The following values are all machine-learning estimates of the named functional's results, rather than calculations or measurements. Some random noise has been added.

Evaluating the binding energy (positive if they attract) (between neutral defects) for Ni on Ge's site next to Zr on Ge's site in diamond-cubic Ge (Fd-3m) with surrogate HSE06 gives about 1.5 eV.
The surrogate HSE06 value of the binding energy (positive if they attract) (between neutral defects) for the Cr-O pair (Cr<sub>i</sub>–O<sub>i</sub>) in zinc-blende SiGe (ordered mixed crystal) is 0.7 eV.
Density functional theory with surrogate HSE06 puts the Eb (positive if bound) for neutral defects for a Te–Cd defect pair (Te_Ge–Cd_Ge) in diamond-cubic germanium at 1.9 eV.
We consider the Bi_Si-C_i associate in Si, for which the surrogate HSE06 complex binding energy for neutral defects (isolated defects minus complex) is 1.0 eV.
Applied to a vacancy with two In on neighbouring lattice sites in germanium, surrogate HSE06 gives the total association energy (energy released when the vacancy and all dopants come together, all species neutral) as 2.0 eV.
Method: surrogate HSE06; property: association energy for neutral pair from neutral constituents (positive means attraction); structure: the fluorine–copper complex (F_i–Cu_i) in Si; value: 0.1 eV.
Question: For the H_i-O_Ge complex in zincblende SiGe (an ordered alloy), what is the binding energy Eb for neutral pair from neutral constituents (energy released on pairing) in surrogate HSE06? Answer: about 2.14 eV.
For reference, the surrogate HSE06 binding energy Eb for neutral defects (positive = bound) for a Cu–Au defect pair (Cuᵢ–Auᵢ) in Si is 0.9 eV.
Modelling a cluster of one Se and one S substituted next to a vacancy in Ge (germanium) (remark: all defects neutral) with surrogate HSE06, one finds that the total vacancy-dopant binding energy is 4.7 eV.
The surrogate HSE06 pairing energy (neutral defects, energy released on pairing) for F at an interstitial site complexed with vanadium at an interstitial site in Ge is 1.21 eV.
Result for the tantalum–sodium complex (Ta_Ge–Na_i) in zinc-blende Si0.5Ge0.5 (an ordered alloy), surrogate HSE06 level, E_bind (neutral defects, isolated defects minus complex): 0.92 eV.
Estimated complex binding energy (> 0 is attractive) for neutral defects for Bi on Si's site next to interstitial Zn in diamond cubic Si (Fd-3m) (surrogate HSE06): about 0.26 eV.
Density functional theory with surrogate HSE06 puts the E_bind (neutral defects, positive if bound) for the Nb_{Si}-Al_{Si} associate in zinc blende SiGe (chemically ordered alloy) at 1.3 eV.
The binding energy (positive if they attract) (between neutral defects) that surrogate HSE06 assigns to a Sb_{Si}-Nb_{Ge} pair in zinc-blende SiGe (F-43m, an ordered alloy) is about 1.1 eV.
For the sequential binding energy (energy with which the preformed neutral cluster holds one further neutral interstitial) of the defect in germanium made by adding one boron atom in an interstitial position to a vacancy with three B on neighbouring lattice sites, surrogate HSE06 yields 4.87 eV.
As for the complex formed when boron at an interstitial site joins a vacancy decorated with two Zn on adjacent substitutional sites in diamond-cubic germanium, the attachment energy (one extra neutral interstitial joining a neutral cluster, positive if bound) with surrogate HSE06 comes out at 4.4 eV.
